# Estimates from a network trained on simulations for real and hypothetical materials (not simulated directly)

Formula & Symmetry & Theory & Imaginary dielectric function ε2 (interband only) at 1.5 eV \\
\hline
Ti3NiSc2N & Fd-3m & ML-r²SCAN & 24.6 \\